These calculated values have been blurred a little, so none is exact

| formula | space group | case | method | remark | result |
|---|---|---|---|---|---|
| silicon | - | Zn occupying one Si site paired with the Zn_Si substitutional defect at nearest-neighbour distance | approximate HSE06 | - | energy gain upon Zn_Si(0) + Zn_Si(+1) → Zn_Si–Zn_Si(+1) 1.8 eV |
| bulk hexagonal BN | - | C on N's site next to interstitial H | approximate HSE06 | - | binding energy (positive if they attract) (between neutral defects) 4.35 eV |
| tetragonal SrTiO3 | I4/mcm | Al_Ti-V_Sr complex | approximate HSE06 | sensitive to the host's soft mode; the perfect host can distort, which the reference lacks | binding energy (positive if they attract) (Al_Ti(-1) + v_Sr(-2) → Al_Ti–v_Sr(-3)) -0.09 eV |
| HfZrO4 | Pc | F substituting for O paired with a single N atom replacing O at nearest-neighbour distance, an ordered alloy | approximate HSE06 | - | binding energy evaluated at the conduction band's bottom 0.02 eV |
| HfO2 | Pca21 | single Si atom replacing Hf in the first coordination shell of F substituting for O | approximate HSE06 | some electrons of F_O–Si_Hf(-3) may be the host's own | fixed-charge binding energy (q = -3) 0.85 eV |
| wurtzite ZnO | - | one Cl atom in place of a host O atom immediately neighbouring substitutional Al on the Zn site | approximate HSE06 | - | charge-conserving binding energy for Al_Zn(+1) + Cl_O(+1) → Al_Zn–Cl_O(+2) -0.76 eV |
| rhombohedral LaAlO3 | - | complex of N substituting for O and the La vacancy at nearest-neighbour separation | approximate HSE06 | - | fixed-charge binding energy (q = +3) 3.83 eV |
| zircon-type HfSiO4 | - | F at a site normally held by O and the V_Si defect on neighbouring sites | approximate HSE06 | the host may rearrange around F_O–v_Si(0); F_O–v_Si can rearrange into a lower defect; v_Si can rearrange into a lower defect | binding energy of the 0 complex 2.68 eV |
| 4H-SiC | P63mc | Mg_Si-O_C complex | approximate HSE06 | - | reaction energy gain for Mg_Si(-2) + O_C(+1) → Mg_Si–O_C(-1) 2.82 eV |
| bulk 2H-MoS2 | - | O on S's site next to Ta on Mo's site | approximate HSE06 | - | binding energy (positive if they attract) (between neutral defects) 0.31 eV |
| cubic Y2O3 | - | nearest-neighbor pair of N in place of one O atom and Hf at an Y site | approximate HSE06 | - | stabilization energy of the pair in Hf_Y(+1) + N_O(-1) → Hf_Y–N_O(0) 0.93 eV |
| zinc-blende GaP | - | Si on Ga's site next to a vacancy of P | approximate HSE06 | Si_Ga–v_P can rearrange into a lower defect; v_P can rearrange into a lower defect | pair binding energy (Si_Ga(+1) + v_P(-2) → Si_Ga–v_P(-1)) 1.27 eV |
| α-quartz SiO2 | - | Zr occupying one Si site as a nearest neighbour of Zr at a site normally held by Si | approximate HSE06 | - | binding energy at E_F = mid-gap -0.27 eV |
| zinc-blende GaAs | - | Sn_Ga-Te_As complex | approximate HSE06 | - | binding energy with the Fermi level at the valence band's top -0.69 eV |
| monoclinic ZrO2 | P21/c | first-neighbour pair formed by a single Al atom replacing Zr and one Sc atom in place of a host Zr atom | approximate HSE06 | - | association energy for Al_Zr(-1) + Sc_Zr(-1) → Al_Zr–Sc_Zr(-2) -0.49 eV |
| wurtzite AlN | - | nearest-neighbour configuration of substitutional S on the N site and substitutional Hf on the Al site | approximate HSE06 | - | reaction energy gain for Hf_Al(0) + S_N(0) → Hf_Al–S_N(0) 0.97 eV |
| beta-Si3N4 | - | empty N lattice site and the B-on-Si substitution side by side | approximate HSE06 | - | E_B (neutral) 4.71 eV |
| sapphire (Al2O3) | - | V_Al-V_O complex | approximate HSE06 | the host may rearrange around v_Al–v_O(-3); v_Al can rearrange into a lower defect | binding energy of the -3 complex 0 eV |
| β-Ga2O3 | - | C_O-S_O pair | approximate HSE06 | - | binding energy, neutral complex from neutral partners 1.31 eV |
| MgO | Fm-3m | one Na atom in place of a host Mg atom and the O vacancy side by side | approximate HSE06 | - | fixed-charge binding energy for Na_Mg(-1) + v_O(+2) → Na_Mg–v_O(+1) 1.44 eV |
| quartz-type GeO2 | - | nearest-neighbor pair of a missing oxygen atom and nitrogen at an oxygen site | approximate HSE06 | N_O–v_O(+2) has rearranged away from the named sites; a lower state of N_O–v_O(+2) may be missing; the host may rearrange around N_O(+2) | binding energy evaluated at the host's own trapped hole's level -1.59 eV |
| zinc-blende ZnSe | F-43m | substitutional In on the Zn sublattice paired with Li replacing a Zn atom | approximate HSE06 | - | binding energy at E_F = mid-gap 0.37 eV |
| germanium | - | Si_Ge-Li_i pair | approximate HSE06 | - | defect-pair binding energy for Si_Ge(0) + Li_i(+1) → Si_Ge–Li_i(+1) -0.18 eV |
| InGaZnO4 | P2/m | In vacancy as a nearest neighbour of interstitial H, an ordered alloy | approximate HSE06 | v_In–H_i(+2) can rearrange into a lower defect; the host may rearrange around v_In–H_i(+2); the host may rearrange around v_In(0) | charge-conserving binding energy for v_In(0) + H_i(+1) + h⁺ → v_In–H_i(+2) 1.67 eV |
| zinc-blende CdTe | - | complex of one Ag atom in place of a host Cd atom and an empty Cd lattice site at nearest-neighbour separation | approximate HSE06 | Ag_Cd–v_Cd can rearrange into a lower defect | binding energy for Ag_Cd(-1) + v_Cd(0) → Ag_Cd–v_Cd(-1) 0.22 eV |
| zircon, ZrSiO4 | - | vacant O site immediately neighbouring the F-on-O substitution | approximate HSE06 | - | complex binding energy, F_O(+1) + v_O(+2) → F_O–v_O(+3) 0.42 eV |
| wurtzite GaN | P63mc | Sc substituting for Ga with the N interstitial as its nearest neighbour | approximate HSE06 | - | binding energy evaluated at mid-gap 0.11 eV |
| hexagonal La2O3 | P-3m1 | Hf substituting for La next to substitutional Sr on the La sublattice | approximate HSE06 | - | binding energy (positive if they attract) (Fermi level at mid-gap) 0.25 eV |
| rutile SnO2 | P42/mnm | substitutional Ga on the Sn site as a nearest neighbour of the H interstitial | approximate HSE06 | - | binding energy (positive if they attract) (Ga_Sn(0) + H_i(+1) → Ga_Sn–H_i(+1)) 0.16 eV |
| zinc-blende InP | - | O_P-V_P pair | approximate HSE06 | the host may rearrange around O_P–v_P(0) | E_B (neutral) 0.81 eV |
| bixbyite In2O3 | - | Sn on In's site next to interstitial H | approximate HSE06 | - | complex binding energy, Sn_In(+1) + H_i(+1) → Sn_In–H_i(+2) -0.25 eV |